Machine-learning estimates for real and hypothetical materials (not first-principles results).

[ML-r²SCAN] orthorhombic RaGaH5 (Pna21, No. 33): effective longitudinal optical phonon frequency = 55.8 meV
[ML-r²SCAN] tetragonal RbRuO4 (I41/a, No. 88): Young's modulus = 25.5 GPa